Surrogate-model predictions

| Crystal | Theory | Remark | Work of separation [J m⁻²] |
|---|---|---|---|
| tetragonal Nb4O5(100)/tetragonal W5Si3(100) interface | ML-predicted r2SCAN+rVV10 | - | 2.7 |
| orthorhombic Ru4Si3(001)/trigonal SrZn2P2(0001) interface | ML-predicted r2SCAN+rVV10 | this method failed a lab check: work of separation | 1.9 |
| orthorhombic V3B4(001)/trigonal BaMg2P2(10-11) interface | ML-predicted r2SCAN+rVV10 | this method failed a lab check: work of separation | 1.5 |
| P6/mmm LaZn5(0001) on Pm-3m ZrRh3(111) | ML-predicted r2SCAN+rVV10 | - | 3.9 |
| PbFCl-type LaSF(101)/orthorhombic LaAsTe(001) interface | ML-predicted r2SCAN+rVV10 | - | 1.2 |
| rhombohedral PdCoO2(01-12)/rhombohedral B6P(10-11) interface | ML-predicted r2SCAN+rVV10 | this method failed a lab check: work of separation | 2.8 |
| cubic ZrMo2(110)/cubic ZrRh3(100) interface | ML-predicted r2SCAN+rVV10 | - | 5.3 |
| cubic NbC(100)/CsCl-type NdCd(100) interface | ML-predicted r2SCAN+rVV10 | - | 2.2 |
| Os(0001) on LiF(001) (rock salt structure) | ML-predicted r2SCAN+rVV10 | this method failed a lab check: a work of adhesion's change between two substrates | 0.5 |
| 413 MAX phase AlTi4N3(0001)/hexagonal LiPd(10-10) interface | ML-predicted r2SCAN+rVV10 | - | 4.1 |
| D03 LaMg3(111)/hexagonal TaSi2(10-11) interface | ML-predicted r2SCAN+rVV10 | - | 2.7 |
| cubic SrF2(110)/cubic AlAs(100) interface | ML-predicted r2SCAN+rVV10 | - | 0.8 |